ML-r²SCAN gives orthorhombic SnSc$_2$O$_5$ in Cmc2$_1$, orthorhombic a birefringence of 0.046. ML-r²SCAN+rVV10 predicts that monoclinic C$_{13}$H$_{11}$N in Pc, monoclinic has a distance to the next conduction band of 0.01 eV. ML-r²SCAN+rVV10 gives melt-quenched amorphous In$_2$O$_3$-MgO-B$_2$O$_3$ (molar ratio 45.5:48.5:6.1) (remark: a learned potential made the glass) a mean bond length of 2.083 Å. ML-r²SCAN+rVV10 predicts that rhombohedral CeNdTeS in R3m, rhombohedral has a mean sound speed of 2.72 km/s. ML-r²SCAN predicts that SrCo4TeAs4 in I4/mmm has a vibrational free energy (1000 K) of -396 meV/atom. ML-r²SCAN+rVV10 predicts that monoclinic KB$_{18}$N$_{21}$ in Pm, monoclinic has a cohesive energy with spin-orbit coupling of 6.70 eV/atom. ML-r²SCAN+rVV10 gives trigonal Hf$_2$CO$_2$ in P-3m1, trigonal a Young's modulus of 317 GPa. ML-r²SCAN+rVV10 gives orthorhombic Ti$_3$B$_4$(001) on orthorhombic Bi$_2$MoO$_6$(120) a shortest distance across of 1.81 Å.